Machine-learning estimates, not calculations

Crystal	Theory	Remark	Result
Ni$_3$P(110) deposited on Pa(101)	surrogate r²SCAN+rVV10	-	work per unit area to separate the interface into two free surfaces 4.1 J m⁻²
NiSi$_2$(110) deposited on monoclinic MoO$_2$(010)	surrogate r²SCAN+rVV10	-	work per unit area to separate the interface into two free surfaces 1.7 J m⁻²
Cmcm ZrSi2(010) on I-4 ZnGa2Se4(100)	surrogate r²SCAN+rVV10	this method failed a lab check: work of separation	work per unit area to separate the interface into two free surfaces 1.4 J m⁻²
FeB-type TiB(101) with a Ni(111) overlayer	surrogate r²SCAN+rVV10	this method has passed no lab check, and failed one on pairs that react	reversible work per unit area to separate the interface into two free surfaces 4 J m⁻²
Fm-3m Pd(111) on F-43m InP(111)A	surrogate r²SCAN+rVV10	this method failed a lab check: work of separation	work per unit area to separate the interface into two free surfaces 2.8 J m⁻²
Cu$_2$GeTe$_3$(121) deposited on Bi$_2$O$_2$Te(112)	surrogate r²SCAN+rVV10	this method failed a lab check: work of separation	work per unit area to separate the interface into two free surfaces 0.6 J m⁻²
Ti$_3$InN(110) deposited on Sr$_3$SnO(110)	surrogate r²SCAN+rVV10	-	work per unit area to separate the interface into two free surfaces 1.6 J m⁻²
TaN-terminated TaN(10−11) (tungsten carbide type) with a CuAu(101) overlayer	surrogate r²SCAN+rVV10	this method has passed no lab check, and failed one on pairs that react	reversible work per unit area to separate the interface into two free surfaces 2.4 J m⁻²
monoclinic MoTe$_2$(001) deposited on Mg(0001)	surrogate r²SCAN+rVV10	-	work per unit area to separate the interface into two free surfaces 0.7 J m⁻²
Xe(111) deposited on CaAgAs(10-10)	surrogate r²SCAN+rVV10	-	work per unit area to separate the interface into two free surfaces 0.3 J m⁻²
TaRu(101) deposited on NaTmS$_2$(10-14)	surrogate r²SCAN+rVV10	this method failed a lab check: work of separation	work per unit area to separate the interface into two free surfaces 1.8 J m⁻²
CaPtF$_6$(11-20) deposited on hexagonal Si$_3$N$_4$(10-10)	surrogate r²SCAN+rVV10	-	work per unit area to separate the interface into two free surfaces 2.2 J m⁻²